Surrogate-model predictions

The Ge(Si)-Ca(Si) complex in alpha-quartz SiO2 in P3221 was studied in ML-estimated DFT-HSE06 (remark: shallow levels aren't counted), where its ε(0/-) − Ev equals 2.53 eV. Within surrogate DFT-HSE06, the P(La)-Cu(Al) complex in rhombohedral LaAlO3 is found to have a pair binding energy for EF at midgap (positive means attraction) of 1.09 eV. The W(Hf)-La(Hf) complex in HfO2 in Pca21 was studied in surrogate DFT-HSE06, where its pair binding energy for neutral pair from neutral constituents (positive means attraction) equals 3.08 eV. Si diffusing interstitially in bulk 2H-WS2 (charge state 0) was studied in ML-predicted DFT-r2SCAN, where its migration barrier equals 0.9 eV. The Zn(i)-F(O) complex in wurtzite ZnO was studied in estimated DFT-HSE06, where its pair binding energy for EF at midgap (positive means attraction) equals -1.17 eV. The Mo(B)-Mg(B) complex in h-BN in P63/mmc was studied in surrogate DFT-HSE06 (remark: shallow levels aren't counted), where its ε(-/2-) − Ev equals 5.44 eV. The Si(Hf)-Re(Si) complex in HfSiO4 in I41/amd was studied in ML-DFT-HSE06, where its pair binding energy for EF at midgap (positive means attraction) equals 0.86 eV. The V(Zr)-Al(Hf) complex in HfZrO4 in Pc (chemically ordered alloy) was studied in ML-DFT-HSE06 (remark: shallow levels aren't counted), where its ε(3-/5-) − Ev equals 2.22 eV.